Rough figures, taken from calculations and perturbed at random

| Crystal | System | Method | Binding energy evaluated at the valence band's top [eV] |
|---|---|---|---|
| 4H-SiC | Al_Si substitutional defect as a nearest neighbour of the O interstitial | approximate HSE06 | 1.56 |